Surrogate-model predictions

| Compound | System | Method | Remark | Thermodynamic +8/+7 level above the valence band [eV] |
|---|---|---|---|---|
| monoclinic HfO2 | Te on O's site next to interstitial Co | ML-estimated HSE06 | shallow levels aren't counted | 0.37 |